Machine-learning estimates, not calculations

With ML-predicted HSE06, we obtain for a defect pair of an Y atom occupying a Hf lattice site and a S atom occupying an O lattice site in m-HfO$_2$ (remark: shallow levels aren't counted) a trap level E$_t$ − E$_v$ (−/2−) of 5.67 eV.
Calculations on a defect pair of an O atom occupying an As lattice site and an Al atom occupying a Ga lattice site in zinc blende GaAs (space group F$\bar{4}$3m) with ML-HSE06 (remark: shallow levels aren't counted) yield a trap level E$_t$ − E$_v$ (+/−) of 0.89 eV.
Calculations on As on B's site next to Si on B's site in h-BN (space group P63/mmc) with ML-estimated HSE06 (remark: shallow levels aren't counted) yield a trap level E$_t$ − E$_v$ (3+/2+) of 1.11 eV.
Calculations on Pd on Si's site next to interstitial Na in diamond cubic Si (space group Fd-3m) with surrogate HSE06 (remark: shallow levels aren't counted) yield a trap level E$_t$ − E$_v$ (0/−) of 0.94 eV.
Calculations on a defect pair of a La atom occupying a Ga lattice site and a C atom occupying a N lattice site in wurtzite GaN (space group P6$_3$mc) with ML-HSE06 (remark: shallow levels aren't counted) yield a trap level E$_t$ − E$_v$ (+/0) of 0.57 eV.
With surrogate HSE06, we obtain for a defect pair of the N interstitial and the Be interstitial in theta-Al$_2$O$_3$ (remark: shallow levels aren't counted) a trap level E$_t$ − E$_v$ (3+/2+) of 0.91 eV.
Calculations on interstitial C next to interstitial Ni in 4H-SiC (space group P63mc) with ML-estimated HSE06 (remark: shallow levels aren't counted) yield a trap level E$_t$ − E$_v$ (2+/+) of 0.91 eV.
With estimated HSE06, we obtain for a defect pair of the Na interstitial and a Ca atom occupying a Ga lattice site in beta-Ga$_2$O$_3$ (space group C2/m) (remark: shallow levels aren't counted) a trap level E$_t$ − E$_v$ (+/0) of 0.5 eV.
Calculations on a defect pair of the Co interstitial and a Ga atom occupying a Ti lattice site in rutile (TiO$_2$) with estimated HSE06 (remark: shallow levels aren't counted) yield a trap level E$_t$ − E$_v$ (3+/2+) of 0.26 eV.
With ML-estimated HSE06, we obtain for a defect pair of a Fe atom occupying a Si lattice site and a Fe atom occupying a Si lattice site in ZrSiO$_4$ (space group I4$_1$/amd) (remark: shallow levels aren't counted) a trap level E$_t$ − E$_v$ (3−/4−) of 5.74 eV.
With surrogate HSE06, we obtain for a defect pair of the Cr interstitial and a Zr atom occupying a Si lattice site in β-Si$_3$N$_4$ (remark: shallow levels aren't counted) a trap level E$_t$ − E$_v$ (−/2−) of 5.09 eV.
With ML-predicted HSE06, we obtain for a defect pair of an O atom occupying a S lattice site and a Cu atom occupying a W lattice site in 2H-WS$_2$ (remark: shallow levels aren't counted) a trap level E$_t$ − E$_v$ (0/−) of 0.21 eV.
With estimated HSE06, we obtain for Sn on C's site next to Zn on C's site in C (space group Fd-3m) (remark: shallow levels aren't counted) a trap level E$_t$ − E$_v$ (+/0) of 0.54 eV.
Calculations on a defect pair of a native O interstitial and an Ag atom occupying a La lattice site in hexagonal La$_2$O$_3$ with ML-HSE06 (remark: shallow levels aren't counted) yield a trap level E$_t$ − E$_v$ (2+/+) of 0.81 eV.
With ML-predicted HSE06, we obtain for a defect pair of a C atom occupying an O lattice site and an Ag atom occupying a Zr lattice site in m-ZrO$_2$ (remark: shallow levels aren't counted) a trap level E$_t$ − E$_v$ (0/−) of 3.66 eV.
With surrogate HSE06, we obtain for a defect pair of a Re atom occupying an In lattice site and a Be atom occupying a Ga lattice site in InGaZnO$_4$ (space group P2/m) (alloy in an ordered configuration) (remark: shallow levels aren't counted) a trap level E$_t$ − E$_v$ (2+/+) of 2.08 eV.
Calculations on a defect pair of the Cr interstitial and a Na atom occupying an Al lattice site in wurtzite AlN with surrogate HSE06 (remark: shallow levels aren't counted) yield a trap level E$_t$ − E$_v$ (0/−) of 3.3 eV.
Calculations on a defect pair of the H interstitial and a Ca atom occupying a Mg lattice site in MgO (space group Fm$\bar{3}$m) with ML-predicted HSE06 (remark: shallow levels aren't counted) yield a trap level E$_t$ − E$_v$ (+/−) of 4.76 eV.
With ML-estimated HSE06, we obtain for a defect pair of a S atom occupying an O lattice site and a N atom occupying an O lattice site in bixbyite In$_2$O$_3$ (remark: shallow levels aren't counted) a trap level E$_t$ − E$_v$ (+/−) of 2.43 eV.
With estimated HSE06, we obtain for a defect pair of a Mn atom occupying a Mo lattice site and a C atom occupying a S lattice site in 2H-MoS$_2$ (space group P6$_3$/mmc) (remark: shallow levels aren't counted) a trap level E$_t$ − E$_v$ (+/0) of 0.13 eV.
With ML-estimated HSE06, we obtain for Ti on Hf's site next to W on Hf's site in HfZrO4 (space group Pc) (an ordered alloy) (remark: shallow levels aren't counted) a trap level E$_t$ − E$_v$ (2+/+) of 3.18 eV.
With ML-estimated HSE06, we obtain for a defect pair of a Ca atom occupying a Sn lattice site and an Al atom occupying a Sn lattice site in tetragonal rutile SnO$_2$ (remark: shallow levels aren't counted) a trap level E$_t$ − E$_v$ (2−/3−) of 2.13 eV.
With ML-predicted HSE06, we obtain for a defect pair of the Ni interstitial and the K interstitial in zinc blende InP (space group F$\bar{4}$3m) (remark: shallow levels aren't counted) a trap level E$_t$ − E$_v$ (2+/+) of 0.09 eV.
With ML-predicted HSE06, we obtain for a defect pair of a Si atom occupying an Al lattice site and a Mg atom occupying a La lattice site in rhombohedral LaAlO$_3$ (space group R$\bar{3}$c) (remark: shallow levels aren't counted) a trap level E$_t$ − E$_v$ (+/0) of 0.28 eV.